Estimates, from a fitted model

For each compound: ML-estimated highest phonon frequency [cm-1]; ML-estimated bulk modulus K [GPa]; ML-estimated enthalpy of formation from the elements [eV/atom]
Ga4P2Pb3Rb2S15, 560 26.7 -0.78
KNbGe3O9, 990 60 -2.20
Cs2ReH9 (P-62m, No. 189), 2000 12.7 -0.24
Eu2MnCoO6, 620 170 -2.61
Sm0.25Pr0.75Se (Fm-3m, No. 225), 190 68 -2.14
AgAl2, 280 100 -0.06
TaAsO, 550 187 -1.59
Mo1.1W0.9Se4, 350 47.4 -0.72
Be2(AlO3)(OH)·H2O, 2700 99 -2.34
Na2CdCl4, 260 24.2 -1.80
EuAl6, 370 62 -0.25
Ca2GdAl5Fe4O17, 820 178 -2.88
Sm2Pb2S7, 360 58 -1.25
OS2 (P6_3/mmc, No. 194), 890 8.0 -0.52
SbAsW2Se7, 340 35.9 -0.30
CoH4I2O8, 2300 30.7 -0.76